All values below are estimates from a machine-learned model of what the named method would give, not calculations or measurements. Some random noise has been added.

The table lists the ML-predicted HSE06 pairing energy (isolated neutral defects minus neutral pair, positive if bound) for a complex of the Cr interstitial and one Al atom in an interstitial position at nearest-neighbour separation in Si as 1.20 eV.
Going by ML-predicted HSE06, the incremental interstitial binding energy for interstitial Ti added to a monovacancy with one Be substituted in its first shell in silicon (remark: all defects neutral) should be about 3.1 eV.
If ML-predicted HSE06 is used for Ge (Fd-3m) with substitutional Fe sitting right next to the C-on-Ge substitution, the resulting neutral-pair binding energy is 0.7 eV.
At the ML-predicted r2SCAN level, the dopant segregation energy (positive if the dopant prefers the semiconductor interior to every interface site) for a single Nb interstitial sitting between the LaCu2 (relaxed from COD 1524225) film and the Si(001) surface (remark: an idealized interface) is -2.5 eV.
